Surrogate-model predictions

estimated r2SCAN+rVV10 run on Fe(110) on Ta3N5(011) (pseudobrookite structure) (remark: this method failed its lab check) finished: work of separation = 2.5 J/m²
estimated r2SCAN+rVV10 run on tetragonal ZrAl3(001) with a cubic K(100) overlayer finished: work of separation = 0.9 J/m²
estimated r2SCAN+rVV10 run on Rh(111) on InTaO4(010) (wolframite structure) (remark: this method failed a lab check: a work of adhesion's change between two substrates) finished: work of separation = 1.5 J/m²
estimated r2SCAN+rVV10 run on cubic GaAs(110) with a cubic Si(100) overlayer finished: work of separation = 1.8 J/m²
estimated r2SCAN+rVV10 run on I4/m Ta4N5(001) on P42/mnm SnO2(100) (remark: this method failed a lab check: work of separation) finished: work of separation = 2.5 J/m²
estimated r2SCAN+rVV10 run on cubic Co2FeGa(111) with a monoclinic Nb6C5(11-1) overlayer finished: work of separation = 4.7 J/m²
estimated r2SCAN+rVV10 run on Pmmn CrSBr(001) on P3121 GaAsO4(01-12) finished: work of separation = 0.2 J/m²
estimated r2SCAN+rVV10 run on hexagonal Ti2AlN(0001) with a hexagonal LiPd(10-11) overlayer finished: work of separation = 3.6 J/m²